Neural-network predictions for possibly hypothetical materials (not simulated directly)

[ML-HSE06+SOC] Ga0.5In0.5As/Hg0.4375Cd0.4375Mg0.125S0.6875Se0.125Te0.1875 interface grown on InP(001) (remark: this method failed a lab check): valence band offset Ev(In0.5Ga0.5As) − Ev(Hg0.4375Cd0.4375Mg0.125S0.6875Se0.125Te0.1875) = 0.52 eV
[ML-r2SCAN+rVV10] Na (110)/Si-ended V3Si (111) (A15 structure) (remark: this method failed a lab check): work of separation = 1.26 J/m2
[ML-r2SCAN+rVV10] Pd (001)/TiC (110) (rock salt structure) (remark: this method failed a lab check): work of separation = 4.54 J/m2
[ML-DFT (r2SCAN)] HfGa3 on F-terminated diamond(001): interfacial energy per unit area (γ_int) = -2.68 J/m2
[ML-hybrid DFT (HSE06)] tetragonal ordered In0.5Ga0.5P (P-4m2, #115), C_{P} center (remark: further charges may be stable): acceptor level (0/-1) above Ev = 0.03 eV
[ML-DD-RSH-CAM] LiSnP (P63mc), P vacancy (remark: further charges may be stable): donor level (+1/0) above Ev = 0.35 eV
[ML-hybrid DFT (HSE06)] monoclinic calcium hafnium zirconium selenide Ca6Hf2ZrSe12 (P2_1, #4): predicted energy gap = 1.96 eV
[ML-DFT (r2SCAN)] cubic niobium gallium carbide Nb3Ga2C (P4_132, #213): bulk elastic modulus = 202 GPa
[ML-r2SCAN with hybrid band edges] a-Ti0.8Sc0.2O1.9/GaN (remark: a learned potential made the glass; this method failed a lab check): conduction band offset (Ti0.8Sc0.2O1.9 relative to GaN) = 0.74 eV
[ML-DFT (r2SCAN)] Mg0.55Al0.31Ta0.14O1.36 glass (remark: a learned potential made the glass): predicted Eg (with band tails) = 3.93 eV
[ML-DFT (r2SCAN)] tetragonal YO2Ge2 (I4/mmm, #139), neutral V_{O} center, O-rich: formation energy E_f = 4.62 eV
[ML-r2SCAN+rVV10] KUBr6 (Cc): hole effective mass = 12.6 m₀